Estimated by a model fitted to DFT

Calculations on a pair made of O at an interstitial site and Cl at an interstitial site in diamond (carbon) with surrogate DFT-HSE06 yield a binding energy (positive if they attract) (between neutral defects) of 2.21 eV.